Machine-learning estimates, not calculations

[ML-HSE06 hybrid DFT] β-Ga2O3, Ga–Ni complex (Ga(i)–Ni(Ga)): binding energy (positive if bound) for neutral defects = 3.71 eV